Calculated results with some random noise added

{"compound": "Hf0.5Zr0.5O2 in hafnia's polar orthorhombic form, with Hf and Zr in alternate (001) planes", "system": "Si-on-Hf substitution and the Sr-on-Hf substitution side by side", "method": "approximate HSE06", "remark": "the host may rearrange around Si_Hf–Sr_Hf(0)", "binding energy (positive if they attract) (Si_Hf(0) + Sr_Hf(0) → Si_Hf–Sr_Hf(0)) [eV]": 1.5}